ML-r2SCAN+rVV10 with HSE06 band edges gives the Pmc2_1 AlInN2(100) [wurtzite (11-20)]/F-43m YPtSb(110) heterointerface a valence offset (film less substrate) of -2.1 eV.
ML-HSE06 predicts that RbLiSO3·2H2O in #8 has a predicted band gap of 6.1 eV.
ML-r2SCAN predicts that Y3Pt2Ga4 in #12 (remark: without LO-TO splitting) has a highest zone-center phonon of 234 cm⁻¹.
ML-r2SCAN+rVV10 gives CsRbSnSe2S in #12 a static dielectric constant of 7.
ML-r2SCAN+rVV10 predicts that non-crystalline ScSrON (34.5 at.% Sc, 10.9 at.% Sr, 38.8 at.% O and 15.8 at.% N) (remark: a learned potential made the glass) has a Young's modulus of 108 GPa.
ML-r2SCAN predicts that the (001) BaLa4MgSn2O12 surface in #14 has a surface energy of 1.1 J/m².
ML-r2SCAN+rVV10 gives the (010) InSbO3 surface in #33 a surface energy of 0.8 J/m².
ML-r2SCAN+rVV10 gives bilayer TiPdTe (remark: this method failed a lab check) a work of separation of 0.41 J/m².
ML-r2SCAN predicts that Mo3BN5 in #8 has a shear modulus of 178 GPa.
ML-HSE06 gives Ge on As's site in Bi2Al2As2O9 in Pbam (remark: further charges may be stable) a transition level above valence band (0/-1) of 1.7 eV.
ML-r2SCAN+rVV10 with HSE06 band edges gives the C2/c Bi2Se3O10(110)/P2_1/c Pb2O3(100) heterointerface a valence offset (film less substrate) of -1.3 eV.
ML-r2SCAN gives Sn7RuW8O32 in #5 a static dielectric constant of 32.